Predictions of a model fitted to DFT for materials that may not exist

Within ML-HSE06 + SOC, GaAs0.3125Sb0.6875/AlAs on Al0.875Ga0.125As0.4375Sb0.5625(001) (remark: this method failed a lab check) is found to have a VBM of GaAs0.3125Sb0.6875 relative to AlAs of 0.92 eV.

The (110) surface of Ba2BiZnO6 [Fm-3m] was studied in ML-DFT-r2SCAN, where its workfunction equals 5.98 eV.

The (120) surface of HfPd2Ge [P42/n] was studied in ML-DFT-r2SCAN, where its specific surface energy equals 1.57 J/m2.

Within ML-r2SCAN+rVV10 with HSE06 band edges, Y(0001)/TiO2(101) (anatase type) is found to have an Ec − EF at the interface of 0.05 eV.

Ca(111)/ilmenite-type ZnTiO3(0001) was studied in ML-r2SCAN+rVV10 with HSE06 band edges, where its Ec − EF at the interface equals 0.66 eV.

a HfN(100)/SiC(100) [F-43m] Schottky contact was studied in ML-r2SCAN+rVV10 with HSE06 band edges (remark: this method failed a lab check), where its Ec − EF at the interface equals 0.73 eV.

Within ML-DFT-r2SCAN, Be3Sb/a-ZrO2 (remark: a learned potential made the glass; this method failed a lab check) is found to have an effective work function of the metal on the dielectric of 3.62 eV.

Rh3PdCd14Ca6 [No. 65] was studied in ML-DFT-r2SCAN, where its predicted band gap Eg equals 0.00 eV.

the interface between Ho and c-BN(110) was studied in ML-DFT-r2SCAN, where its specific interface energy γi equals 0.90 J/m2.

The (101) surface of AlIn15As8P8 [C2] was studied in ML-DFT-r2SCAN, where its ionization energy equals 5.26 eV.

Within an ML model of a dielectric-dependent hybrid + SOC, a β-Al0.75In0.5Ga0.75O3/β-AlxIn1−xGaO3 (x = 0.75) heterostructure, (001) orientation, at the in-plane lattice constant of β-Al0.25In0.5Ga1.25O3 (remark: this method failed a lab check) is found to have a VBM of β-Al0.75In0.5Ga0.75O3 relative to β-Al0.75In0.25GaO3 of 0.04 eV.

Within ML-DFT-r2SCAN, the (10-11) surface of Sr4RhPd3 [P-3m1] is found to have a specific surface energy of 0.68 J/m2.

Within ML-r2SCAN+U, CrV2O8 [C2/c] (at 300 K) is found to have an isotopically pure κph of 2.81 W/(m·K).

CuNbSi [No. 129] was studied in ML-r2SCAN, quasi-harmonic to first order, where its average linear CTE at 300 K (r2SCAN) equals 8.3 ×10⁻⁶ K⁻¹.

Pt15NiSe14S2 [No. 8] was studied in ML-r2SCAN+rVV10, where its enthalpy of formation equals -0.36 eV atom⁻¹.

Within ML-r2SCAN+rVV10, P63/mmc Pt2B(0001) on I41/amd ZrSiO4(100) (remark: this method failed a lab check) is found to have an interfacial work of separation of 0.99 J/m2.

Ag2K2SiS4 [No. 70] was studied in ML-DFT-r2SCAN, where its enthalpy of formation equals -0.93 eV atom⁻¹.

Within ML-DFT-r2SCAN, AuRhMgY [No. 216] is found to have a plasma energy ħω_p of 6.25 eV.

the interface between RuGa and AlGaAs2(001) was studied in ML-DFT-r2SCAN, where its specific interface energy γi equals 0.88 J/m2.

Pb(111) on SrMoO4(001) (scheelite structure) was studied in ML-r2SCAN+rVV10 (remark: this method failed a lab check), where its interfacial work of separation equals 0.34 J/m2.

Within ML-r2SCAN+rVV10, the (110) surface plane of Be3Cr [No. 221] is found to have a workfunction of 4.77 eV.

Within ML-DFT-r2SCAN, B3TaO7 [No. 2] is found to have a total (electronic + ionic) dielectric constant of 9.5.

Within ML-r2SCAN+rVV10, C22H24Cl2N2O4 [No. 2] is found to have a valence-band hole effective mass of 9.5 m0.

Nb3Ge on GaN(0001) was studied in ML-r2SCAN with HSE06 band edges (remark: this method failed a lab check), where its Ec − EF at the interface equals 0.72 eV.

Within ML-RPBE, the (101) surface plane of TiO5S [No. 62] is found to have a nitrogen adsorption energy calculated with the RPBE functional of 2.65 eV.

Within ML-DFT-r2SCAN, Na15Cr2Sm2 [No. 166] (remark: 4f levels left out) is found to have a predicted band gap Eg of 0.00 eV.

Os solute in Ni at 900 K was studied in ML-DFT-r2SCAN, where its free energy of grain boundary segregation equals -0.15 eV.

Within ML-r2SCAN+rVV10 with HSE06 band edges, Ag(001)/rock salt-type NaF(001) is found to have an Ec − EF at the interface of 3.99 eV.

PbLi3F7 [No. 8] was studied in ML-DFT-r2SCAN, where its valence-band hole effective mass equals 8.7 m0.

Within ML-DFT-r2SCAN, PtCuBiSe3 [No. 19] is found to have an enthalpy of formation of -0.37 eV atom⁻¹.

Within ML-DFT-r2SCAN, Pd3Zr/a-HfSiO4 (remark: a learned potential made the glass) is found to have an unrelaxed interfacial separation energy per unit area of 1.16 J/m2.

Within ML-r2SCAN+rVV10 with HSE06 band edges, a Pt(100)/KBr(100) Schottky contact (remark: this method failed a lab check) is found to have an Ec − EF at the interface of 2.27 eV.